Machine-learning estimates, not calculations

{"formula": "Al", "sg": "Fm-3m", "case": "I migration by the vacancy mechanism, fcc, on Al's site, paired with a vacancy of Al", "xc": "ML-estimated r2SCAN", "migration barrier [eV]": 1.16}
{"formula": "HfO2", "sg": "P21/c", "case": "In migration by the interstitial mechanism, monoclinic, charge +3", "xc": "surrogate r2SCAN", "migration barrier [eV]": 2.35}